Within ML-r²SCAN+rVV10 with HSE06 band edges, a film of tetragonal AgGaSe2(110) on cubic MgSe(100) is found to have a valence-band edge of the film above that of the substrate of 0.5 eV.
CsMgTl11 (#12) was studied in ML-r²SCAN+rVV10, where its K0 equals 29 GPa.
Within an ML model of the study of adsorption in HSE06 (starting from r²SCAN's structures), the (10-12) face of ordered Ba0.5Ca0.5ZnSn (#164) is found to have an energy of adsorption of CO from the Heyd–Scuseria–Ernzerhof (HSE06) functional of -0.7 eV.
The (130) face of Ti5Cu (#65) was studied in ML-DFT-r2SCAN, where its surface energy per unit area equals 2.0 J/m2.
Cu4Mo5O17 (P-1) was studied in ML-r²SCAN+U, where its K0 equals 78 GPa.
amorphous Si35Hf32Al17Zr16 oxide was studied in ML-r²SCAN with HSE06's shift (remark: a learned potential made the glass; this method failed a lab check), where its estimated E_Tauc equals 5.7 eV.
P6222 CrSi2(10-10) on P-3m1 Ba3MgNb2O9(01-11) was studied in ML-r²SCAN+rVV10 with HSE06 band edges, where its valence-band edge of the film above that of the substrate equals 3.5 eV.
Within ML-DFT-r2SCAN, Sc16RhBe47 (#139) is found to have a formation energy per atom of -0.2 eV/atom.
Within ML-r²SCAN+rVV10, ordered ScSe0.6S0.4 (#7) is found to have a modulus of rigidity (G) of 54 GPa.
Within ML-r²SCAN+rVV10, amorphous Si76La13B11 oxide (remark: a learned potential made the glass) is found to have a mass density of 2.8 g/cc.
Within ML-HSE06 with spin–orbit coupling, the InAs1−xPx (x = 0.8125)/GaAs1−xSbx (x = 0.6875) heterojunction grown on GaAs(001) (remark: this method failed a lab check) is found to have a valence-band edge of the first layer above that of the second layer of -1.0 eV.
Within ML-DFT-HSE06, TbSbSe (#31) (remark: 4f levels left out) is found to have an estimated VBM–CBM gap of 0.0 eV.